Q: What does ML-r²SCAN give for Mg₂Sn (magnesium stannide) in #63?
A: The estimated E_gap with SO coupling is 0.00 eV.

Q: What does ML-r²SCAN give for CsFeSe₂ in #15?
A: The estimated E_gap with SO coupling is 1.20 eV.